Approximate values from a learned model for known or invented materials

rhombohedral Mo2O11Ta2 (R-3m, #166) | ML-r²SCAN+rVV10 | hole mass 4.1 m0
triclinic C10H9Br3N2 (P-1, #2) | ML-r²SCAN+rVV10 | hole mass 6.0 m0
rhombohedral BrF2Na (R-3m, #166) | ML-DFT-r2SCAN | hole mass 3.3 m0
tetragonal Br7Cl5Cs2Ge2Hg3 (I4/mmm, #139) | ML-r²SCAN+rVV10 | hole mass 0.51 m0
orthorhombic magnesium titanate (Ibca, #73) | ML-DFT-r2SCAN | hole mass 2.84 m0
orthorhombic HfMgO7Si2 (Imma, #74) | ML-DFT-r2SCAN | hole mass 1.85 m0
Al3BN4O16 (P2/c) | ML-r²SCAN+rVV10 | hole mass 6.7 m0
rhombohedral C19ClLi19O2S (R-3, #148) | ML-r²SCAN+rVV10 | hole mass 1.87 m0
rhombohedral MnNaO9Sb3 (R3, #146) | ML-r²SCAN+U | hole mass 13.7 m0
monoclinic Br6HfInK2 (C2/m, #12) | ML-r²SCAN+U | hole mass 2.51 m0
monoclinic As2Ca2Te6 (P21/c, #14) | ML-DFT-r2SCAN | hole mass 1.08 m0
trigonal Fr4AtH2C3Br4 (P321, #150) | ML-r²SCAN+rVV10 | hole mass 3.7 m0
monoclinic Fe2In2Ni19NpO28 (Pc, #7) | ML-r²SCAN+U | hole mass 5.6 m0
triclinic C12H10ClF3O3 (P-1, #2) | ML-r²SCAN+rVV10 | hole mass 11.1 m0
RbPu2Tl2SbSe6 (C2/c) | ML-r²SCAN+rVV10 | hole mass 2.45 m0
trigonal O6PbSrW (P-31c, #163) | ML-DFT-r2SCAN | hole mass 5.8 m0
monoclinic AsBa4F2P (P2/m, #10) | ML-r²SCAN+rVV10 | hole mass 2.15 m0
monoclinic BCBF (Cm, #8) | ML-DFT-r2SCAN | hole mass 2.88 m0
dolomite-type B2MgO6Sn | ML-r²SCAN, averaged at 300 K, over all directions | average hole effective mass 3.05 m0
Cd2ZnSnTeSe3 (P1), carriers: holes | ML-HSE06 with spin-orbit coupling where it matters, averaged at 300 K, over all directions | average hole effective mass (HSE06) 0.49 m0
tetragonal In2MgS8Y2Zn (P4122, #91) | ML-r²SCAN+rVV10 | hole mass 1.58 m0
orthorhombic ClF5Mn3 (Cmmm, #65) | ML-r²SCAN+U | hole mass 4.0 m0
C12H12NaNO3S (P21) | ML-r²SCAN+rVV10 | hole mass 10.1 m0
tetragonal Dy3H2InRbS8Tl (I4/m, #87) | ML-r²SCAN+rVV10 | hole mass 1.31 m0
monoclinic F2OPt (Cc, #9) | ML-r²SCAN+rVV10 | hole mass 4.3 m0
Sr4TaGa3NiO12 (P-1) | ML-r²SCAN+rVV10 | hole mass 3.7 m0
TlNiInI6 (P4/nbm) | ML-r²SCAN+U | hole mass 1.33 m0
orthorhombic Be4NiO5 (Pmn21, #31) | ML-r²SCAN+U | hole mass 4.7 m0
orthorhombic zinc orthoarsenite (Pbam, #55) | ML-DFT-r2SCAN | hole mass 3.3 m0
orthorhombic AlLaO4Ra (P212121, #19) | ML-DFT-r2SCAN | hole mass 3.8 m0
orthorhombic S3SrTe (Pnma, #62) | ML-r²SCAN+rVV10 | hole mass 1.04 m0
monoclinic I2MnO2Pb2 (C2/m, #12) | ML-r²SCAN+rVV10 | hole mass 1.67 m0